Surrogate-model predictions for possibly hypothetical materials (not first-principles results)

formula & space group & system & method & remark & result \\
\hline
Fm-3m Cs2SnCl6(111) on P-3m1 SnS2(0001) & - & - & ML-r2SCAN+rVV10 & this method failed a lab check & separation work 0.22 J/m² \\
La0.5Bi0.5InO3/PbHfO3 on PrScO3(001) & - & - & an ML model of a dielectric-dependent hybrid with spin–orbit coupling & this method failed a lab check & conduction band lineup (second layer measured from the first layer) -0.54 eV \\
Ti(Hf) alloy at 550 K & - & - & ML-r²SCAN & - & Gibbs free energy of grain boundary segregation -0.15 eV \\
CaLa$_{6}$Pb$_{2}$I$_{6}$ (calcium lanthanum lead iodide) & No. 166 & - & ML-r2SCAN+rVV10 & - & formation energy from the elements -1.35 eV/atom \\
a-Zn$_{0.44}$Ba$_{0.39}$B$_{0.17}$O$_{0.99}$N$_{0.06}$ & - & - & ML-r2SCAN+rVV10 & a learned potential made the glass & formation energy E$_{f}$ -2.30 eV/atom \\
ZnMg$_{3}$Si$_{3}$As$_{6}$Se & No. 146 & - & ML-r2SCANh & - & optical dielectric constant 7.96 \\
amorphous Si55Lu45 oxide & - & - & ML-r2SCAN with HSE06's shift & a learned potential made the glass; this method failed a lab check & predicted Tauc-plot optical bandgap 6.17 eV \\
Pd$_{11}$CuZn$_{2}$TaSr$_{3}$ & No. 65 & - & ML-HSE06 & - & predicted band-gap energy 0.00 eV \\
Ga3Fe12Tc6SnGe2 & P-6m2 & - & ML-PBEsol & - & shear modulus of elasticity 87 GPa \\
ScCu$_{2}$AsO$_{6}$ & No. 146 & - & ML-r2SCAN+U & - & hole effective mass m$_{p}$* 7.5 m0 \\
CaB$_{3}$O$_{6}$H & No. 33 & - & ML-r²SCAN & - & bulk elastic modulus 92 GPa \\
CaZn7O8 & P3m1 & at 300 K & ML-r²SCAN & - & lattice thermal conductivity κ$_{l}$ in the absence of isotopic disorder 13.8 W m-1 K-1 \\
YNb2Si2 & I4/mmm & - & ML-PBEsol & - & bulk elastic modulus 141 GPa \\
ZnBeTe2 & P-421m & (110) surface & an ML model of the study of adsorption in HSE06 (starting from r2SCAN's structures) & - & energy of adsorption of CO from the Heyd–Scuseria–Ernzerhof (HSE06) functional -0.63 eV \\
BaCoGe$_{2}$ (barium cobalt germanide) & No. 63 & (101) surface & ML-r²SCAN & - & γ$_{surf}$ 0.70 J/m² \\
junction between In$_{0.25}$Ga$_{0.75}$As$_{0.0625}$Sb$_{0.9375}$ and InGaAs (In content 75%), pseudomorphic on InP(001) & - & - & ML-HSE06 with spin–orbit coupling & this method failed a lab check & conduction band lineup (second layer measured from the first layer) -0.80 eV \\